Learned estimates of DFT results for materials that may not exist (not calculations)

Calculations on As1 F4 N7 Ta8 (P6̄m2, hexagonal) with ML-r2SCAN yield an electrical resistivity at 300 K of 78 μΩ-cm.

With ML-r2SCAN, we obtain for As1 Ge2 Pd8 (C2/m, monoclinic) an electrical resistivity at 300 K of 19.1 μΩ-cm.

With ML-r2SCAN, we obtain for Be4 Sc1 Zn1 (Cmmm, orthorhombic) an electrical resistivity at 300 K of 11.8 μΩ-cm.

With ML-PBEsol + SOC, we obtain for MoZn3 (I4/mmm) an electrical resistivity at 300 K of 15.5 μΩ-cm.

With ML-r2SCAN, we obtain for La6MgV4Zn3N5 (P-1) an electrical resistivity at 300 K of 148 μΩ-cm.

Calculations on B12 Ti1 (Fm3̄m, cubic) with ML-r2SCAN yield an electrical resistivity at 300 K of 28.7 μΩ-cm.

With ML-r2SCAN, we obtain for Mg1 Nd1 Pd1 (Pnma, orthorhombic) an electrical resistivity at 300 K of 49 μΩ-cm.

Calculations on Eu2 Ge1 In1 (Pbcm, orthorhombic) with ML-r2SCAN yield an electrical resistivity at 300 K of 77 μΩ-cm.

With ML-PBEsol + SOC, we obtain for C1 V2 (Pnnm, orthorhombic) an electrical resistivity at 300 K of 35.7 μΩ-cm.

Calculations on Ca1 Mg1 Sn1 (P6₃mc, hexagonal) with ML-PBEsol + SOC yield an electrical resistivity at 300 K of 39.8 μΩ-cm.

Calculations on Bi2 Cu1 Er1 (P4/nmm, tetragonal) with ML-r2SCAN yield an electrical resistivity at 300 K of 25.0 μΩ-cm.

Calculations on Hf3 Sb1 (Pm3̄m, cubic) with ML-PBEsol yield an electrical resistivity at 300 K of 48 μΩ-cm.